crystal  space group  functional  remark  result
Ta-Rh compound TaRh  P4/mmm  ML-DFT (r2SCAN)  -  resistivity times mean free path 6.23 ×10⁻¹⁶ Ω m²
Ag2CuTaTe4  P-42m  ML-r2SCAN+rVV10 and r2SCAN  -  size of hydrostatic d 0.12 pC/N
Rh(111) deposited on zinc blende-type SiC(110)  -  ML-r2SCAN+rVV10  this method failed a lab check  contact angle 59 degrees
Ba-Rh-Pt-Mg compound Ba6Rh2PtMg  R3  ML-DFT (r2SCAN)  -  Young's modulus 21.5 GPa
indium aluminum arsenide InAl2As3  Cmc2_1  ML-r2SCAN with spin–orbit coupling  -  valence spin splitting 0.01 meV
Hf4Te3As9W2  P4mm  ML-r2SCAN+rVV10  -  unscreened plasma energy of free electrons 3.45 eV
F-43m InP(111)B with a Fm-3m Pt(100) overlayer, coincidence cell 2  -  ML-r2SCAN+rVV10  -  shortest distance across 2.26 Å
calcium lithium bismuth selenide CaLiBiSe3  P2_1/m  ML-r2SCAN+rVV10 and r2SCAN  -  hole Frohlich coupling 2.55
C10H12Cl2NiN4O2  P-1  ML-r2SCAN+rVV10 shifted to the HSE06 gap  -  birefringence at long wavelengths 0.28
Rb3Y2ScSe2S4  P-3m1  ML-DFT (r2SCAN)  -  electron density of states mass 1.48 m_e
barium strontium titanium fluoride BaSrTiF6  P2_1  ML-r2SCAN+U+rVV10  -  gap slope with pressure 9 meV/GPa
manganese iron tungsten fluoride MnFeWF12  P1  ML-r2SCAN+U  -  electron mass (along c) 6.1 m_e